formula, space group, system, functional, remark, result
NdZnPO, #129, -, ML-HSE, -, electronic permittivity 7.9
Ta₂Fe₃Nb, #194, -, ML-r²SCAN, -, plasma frequency 2.2 eV
"In₀.₅Al₀.₁₈₇₅Ga₀.₃₁₂₅As/Al₀.₆₂₅Ga₀.₃₇₅P₀.₂₅Sb₀.₇₅ heterojunction, coherently strained to (001)-oriented InP", -, -, ML-HSE06 + SOC, this method failed a lab check, hole barrier from the first layer into the second -0.4 eV
Sr₄InTaO₈, #65, In_Ta, ML-r²SCAN with HSE06 band edges, further charges may be stable, transition level above valence band (0/-1) 1.0 eV
"a-La–B–Ga–O (23.6 at.% La, 14.4 at.% B, 2 at.% Ga and 60 at.% O)", -, -, ML-r²SCAN with HSE06's shift, a learned potential made the glass; this method failed a lab check, estimated Tauc gap 5.7 eV
Zr₅MnAs₃, #193, -, ML-r²SCAN+rVV10, -, shear modulus 72 GPa
Co₂GeO₃, #9, -, ML-HSE, -, electronic permittivity 4.7
MgTe₂(110) (Pa-3) on top of BiPO₄(10-10) (P3₁21), -, -, ML-r²SCAN+rVV10 with HSE06 band edges, -, valence offset (film less substrate) 3.1 eV
NdTh₅GaRh₂Au₂, #64, -, ML-r²SCAN, -, resistivity at 300 K 103 μΩ cm
"a-In–Si–Sn–O (20.2 at.% In, 8.8 at.% Si, 7.7 at.% Sn and 63.3 at.% O)", -, -, ML-r²SCAN+rVV10, a learned potential made the glass, density 5.8 g/cm³
Sc2NiAl8, P4/mmm, -, ML-r²SCAN, -, estimated band gap 0.0 eV
a-GePTeSe (atomic ratio Ge:P:Te:Se = 31:12:39:18), -, -, ML-r²SCAN with HSE06's shift, a learned potential made the glass; this method failed a lab check, estimated Tauc gap 0.6 eV